Approximate values from a learned model for real and hypothetical materials (not simulated directly).

Formula  Symmetry  System  Theory  Remark  Result
SiAs4Se8  F-43m  I on Se's site, in the growth that favours it most  ML-r2SCAN+rVV10 with HSE06 band edges  further charges may be stable  formation energy with Fermi level in mid gap 1.3 eV
ScY gate on a-ZrO2  -  -  ML-r²SCAN  a learned potential made the glass  unrelaxed work of separation 5.0 J/m²
P42/mnm SnO2(101) on F-43m BeS(110)  -  -  ML-r2SCAN+rVV10 with HSE06 band edges  -  valence offset (film less substrate) -1.7 eV
Re (0001)/monazite-type LaPO4 (010)  -  -  ML-r2SCAN+rVV10 with HSE06 band edges  -  electron barrier 3.4 eV